Surrogate-model predictions

the Ti3Al(0001)/AuBr(001) interface was studied in estimated r2SCAN+rVV10 (remark: this method failed a lab check: work of separation), where its separation work equals 1.9 J/m².
the rock salt-type HfN(110)–Ir(111) interface was studied in estimated r2SCAN+rVV10 (remark: this method has passed no lab check, and failed one on pairs that react), where its ideal work of separation (W_sep) equals 4.26 J/m².